A fitted model's guesses for real and hypothetical materials (not calculations):

[ML-r2SCAN+SOC] NaHgH12C16I4N8 (P-1): hole-band spin splitting = 0.0 meV
[ML-r2SCAN+SOC] SrCa2SbN (P4/mmm): hole-band spin splitting = 0.0 meV
[ML-r2SCAN+SOC] MgP12H12 (P31c): hole-band spin splitting = 0.0 meV
[ML-r2SCAN+SOC] CsNa2VSe4 (I-42m): hole-band spin splitting = 0.3 meV